Estimated by a model fitted to DFT

ML-estimated r2SCAN meta-GGA predicts that diffusion of interstitial W in cubic C [Fd3̄m] (diamond-cubic, q = +1) has a migration barrier of 3.2 eV.
ML-estimated HSE06 hybrid DFT predicts that diffusion of interstitial Ag in cubic Sc₂O₃ [Ia3̄] (bixbyite, q = 0) has a migration barrier of 1.17 eV.
ML-predicted HSE06 hybrid DFT predicts that diffusion of interstitial Co in rhombohedral TaLiO₃ [R3c] (rhombohedral, q = +3) has a migration barrier of 2.48 eV.
estimated HSE06 hybrid DFT predicts that diffusion of interstitial Cu in trigonal SiO₂ [P3₂21] (α-quartz, q = 0) has a migration barrier of 0.15 eV.
ML-predicted HSE06 hybrid DFT gives H migration by the vacancy mechanism in SiC [P63mc] (4H, on Si's site, paired with a vacancy of Si, charge -2) a migration barrier of 4.73 eV.
ML-estimated r2SCAN meta-GGA predicts that diffusion of As-site C via As vacancies in cubic AlAs [F4̄3m] (zinc-blende, q = -2) has a migration barrier of 2.55 eV.
surrogate HSE06 hybrid DFT gives diffusion of interstitial Cl in tetragonal TiSrO₃ [I4/mcm] (tetragonal, q = +3) a migration barrier of 1.79 eV.
ML-predicted r2SCAN meta-GGA gives Nb migration by the interstitial mechanism in GaAs [F-43m] (zinc-blende, charge +1) a migration barrier of 1.41 eV.